Estimated by a model fitted to DFT

silicon, Sb-on-Si substitution with Cu at an interstitial site as its nearest neighbour; estimated HSE06; binding energy when E_F lies at mid-gap -0.4 eV
monoclinic ZrO2, 1NN complex of a single N interstitial with the O interstitial; estimated HSE06; binding energy (positive if they attract) (between neutral defects) 1.22 eV
3C-SiC (F-43m), In on C's site next to a vacancy of Si; estimated HSE06 (remark: shallow levels aren't counted); location of ε(+2/+1) above the valence band edge 0.09 eV
wurtzite AlN, W_Al substitutional defect immediately neighbouring Mn at an interstitial site; ML-estimated HSE06 (remark: shallow levels aren't counted); +3/+2 level, VBM-referenced 1.54 eV
hafnon (HfSiO4), C on O's site next to La on Hf's site; ML-HSE06 (remark: shallow levels aren't counted); energy of the 0/-1 transition above the valence band top 3.45 eV
beta-Ga2O3, Li on the Ga sublattice as a nearest neighbour of a single In atom replacing Ga; ML-predicted HSE06; fixed-charge binding energy (q = -2) 0.04 eV
bixbyite Sc2O3, mobile interstitial F in the -1 charge state; ML-HSE06; migration barrier 1.73 eV
alpha-Al2O3 (R-3c), nearest-neighbour configuration of Ga at a site normally held by Al and substitutional Mn on the Al site; ML-predicted HSE06; equilibrium binding energy at the valence band's top -0.18 eV
zinc-blende GaSb (F-43m), substitutional Hf on the Ga site in the first coordination shell of an interstitial Li atom; ML-HSE06; binding energy, neutral complex from neutral partners 0.09 eV
BAs, substitutional Sr on the B sublattice diffusing with a B vacancy [0], zinc-blende; ML-predicted r2SCAN; migration barrier 3.71 eV
zinc-blende ZnTe, Be substituting Zn and migrating via a Zn vacancy with charge -2; surrogate HSE06; hopping barrier for long-range diffusion 1.54 eV
wurtzite GaN (P63mc), Mg at a site normally held by Ga and Y substituting for Ga side by side; ML-predicted HSE06; binding energy of the complex formed via Mg_Ga(0) + Y_Ga(0) → Mg_Ga–Y_Ga(0) 0.08 eV
rutile TiO2, Zr replacing a Ti atom beside Zn in place of one Ti atom; estimated HSE06; reaction energy gain for Zn_Ti(+1) + Zr_Ti(0) → Zn_Ti–Zr_Ti(+1) 0.08 eV
MgO (Fm-3m), diffusing Au interstitials in the +3 charge state, rock-salt; ML-predicted r2SCAN; migration enthalpy 1.56 eV
germanium, nearest-neighbour pair of a single H interstitial and one Te atom in place of a host Ge atom; ML-HSE06; pair binding energy at total charge +1 1.3 eV
quartz (SiO2) (P3221), Re_Si-V_O complex; ML-HSE06; binding energy of the pair in charge state +2 1.78 eV
quartz-type GeO2, Hf-on-Ge substitution adjacent to a single Lu atom replacing Ge; estimated HSE06; binding energy of the neutral pair 0.43 eV
ZrSiO4 (I41/amd), single Al atom replacing Si immediately neighbouring a single Sc atom replacing Si; surrogate HSE06; pair binding energy at total charge 0 0.5 eV
zinc-blende InP (F-43m), phosphorus atom occupying an indium site paired with an extra, interstitial cobalt atom; ML-estimated HSE06; fixed-charge binding energy for P_In(0) + Co_i(+1) → P_In–Co_i(+1) 0.8 eV
polar orthorhombic HfO2, substitutional Lu on the Hf site paired with Lu on the Hf sublattice at nearest-neighbour distance; estimated HSE06 (remark: shallow levels aren't counted); +1/0 charge-state transition energy above the VBM 0.47 eV
crystalline InGaZnO4, with Ga and Zn ordered in rows, Sn on Zn's site next to interstitial Mn; surrogate HSE06 (remark: shallow levels aren't counted); energy of the +4/+3 transition above the valence band top 1.43 eV
wurtzite BeO (P63mc), B_Be-Fe_i complex; ML-HSE06; pair binding energy for a Fermi level at the valence band's top -1.66 eV
zinc-blende ZnSe, Al_Zn substitution paired with niobium replacing a zinc atom; ML-HSE06; fixed-charge binding energy (q = +1) 0.12 eV
La2O3, diffusing Cl interstitials [+1], hexagonal; ML-HSE06; energy barrier for diffusion (excluding formation) 1.25 eV